<!-- LaNi₂As₂C ML-estimated Debye temperature Θ_D: 341 K -->